Estimated by a model fitted to DFT

P63/mcm Y5Ge3(10-10) on P63/mmc Zr2InN(0001) | estimated r2SCAN+rVV10 | ideal work of separation (W_sep): 3.1 J/m²